Rough figures, taken from calculations and perturbed at random

compound  space group  case  theory  remark  position of the -2/-4 level above the VBM [eV]
HfO2  Pca21  C on O's site next to C on O's site  approximate HSE06  a level of C_O–C_O may be missing  5.3